At the ML model of the study of adsorption in HSE06 (starting from r2SCAN's structures) level, the (011) surface of Ta<sub>5</sub>Si<sub>11</sub> in C222 shows an adsorption energy of H by HSE06 of -0.42 eV. At the ML-r2SCAN level, GdLa<sub>3</sub>O<sub>6</sub> in C2 shows an electron effective mass of 0.67 electron masses. According to ML-r2SCAN+rVV10, amorphous Cu44Bi28Nb28 oxide (remark: a learned potential made the glass) has a Young's modulus of 62 GPa. According to ML-HSE06+SOC, the GaAs/In<sub>0.5</sub>Al<sub>0.125</sub>Ga<sub>0.375</sub>As<sub>0.6875</sub>P<sub>0.3125</sub> heterojunction on a (001) GaAs substrate (remark: this method failed a lab check) has an electron barrier from the first layer into the second of -0.11 eV. According to ML-r2SCAN, Fr<sub>3</sub>Cs<sub>3</sub>BaF<sub>8</sub> in Fm-3m has a hole mass of 2.46 m_e. According to ML-r2SCAN+rVV10, Na<sub>3</sub>BiTe<sub>3</sub> in I4<sub>1</sub>32 has a predicted band gap of 1.72 eV. According to ML-r2SCAN+rVV10, BL CoPS<sub>3</sub> (remark: this method failed a lab check) has a work of separation of 0.294 J/m². At the ML-r2SCAN+rVV10 level, Ba2PtAs in P21/m shows a predicted band gap of 0.00 eV. At the ML-r2SCAN+U level, Li<sub>3</sub>Fe<sub>10</sub>SbO<sub>19</sub> in Pnnm shows an electron effective mass of 4.4 electron masses. According to ML-r2SCAN+rVV10, BL CrSSe (remark: this method failed a lab check) has a work of separation of 0.394 J/m². According to ML-r2SCAN+rVV10, melt-quenched amorphous Ge–As–Se (44 at.% Ge, 19 at.% As and 37 at.% Se) (remark: a learned potential made the glass) has a formation energy of -0.05 eV/atom. According to ML-r2SCAN+rVV10 with HSE06 band edges, a high-temperature BaSiO<sub>3</sub> (001)/orthorhombic perovskite YScO<sub>3</sub> (100) junction, fit 2 has a valence offset (film less substrate) of -0.88 eV. At the ML-r2SCAN level, a-Zr–Si–P (67 at.% Zr, 15 at.% Si and 18 at.% P) (remark: a learned potential made the glass) shows a density of 5.95 g/cm³. At the ML-r2SCAN+D4 level, Cu<sub>3</sub>S<sub>2</sub> in P6<sub>3</sub>/mmc shows a bulk modulus of 86 GPa. At the ML-r2SCAN level, the (011) surface of SrTa6O16 in Amm2 shows an ionization energy of 6.68 eV. At the ML-r2SCAN+rVV10 with HSE06 band edges level, the VN (100)–monolayer MoTe<sub>2</sub> interface (remark: this method failed a lab check) shows an electron barrier of 0.30 eV. At the ML-r2SCAN level, HfPd<sub>6</sub>Al in P4/mmm shows a plasma frequency of 3.79 eV. According to ML-r2SCAN+U and HSE06, FeSn(VO4)2 in P21/m has a static dielectric constant of 11.5. According to ML-PBEsol+SOC, Y<sub>2</sub>Ni<sub>2</sub>Sn in P4/mbm has a phonon-limited resistivity at 300 K of 33.7 μΩ cm. According to an ML model of the study of a defect (r2SCAN, against HSE06's band edges), an Ir substitutional on Hf in ZnHfN<sub>2</sub> in I4<sub>1</sub>/amd (remark: further charges may be stable) has a defect's formation energy in mid-gap, under the growth that favours it of 2.94 eV. According to ML-r2SCAN with HSE06 band edges, interstitial Ni in NiP2O6 in C2/c (remark: further charges may be stable) has a transition level above valence band (+1/0) of 3.89 eV. According to ML-r2SCAN, MgBe<sub>8</sub>CdTe<sub>10</sub> in P-31c has an electronic permittivity by r2SCAN of 7.28. At the ML-HSEsol level, CuCd<sub>2</sub>AlTe<sub>4</sub> in I-42m shows a static dielectric constant of 9.8. At the ML-HSE06 level, SrCoZn<sub>11</sub> in C2/m shows a predicted band gap of 0.00 eV.